{"formula": "GeO2/monolayer MoS2", "xc": "ML-r2SCAN with hybrid band edges", "remark": "a learned potential made the glass; this method failed a lab check", "conduction band offset (CBO, GeO2 relative to MoS2) [eV]": 0.81}
{"formula": "BO1.09N0.27/Si", "xc": "ML-r2SCAN with hybrid band edges", "remark": "a learned potential made the glass; this method failed a lab check", "conduction band offset (CBO, B1O1.09N0.27 relative to Si) [eV]": 3.54}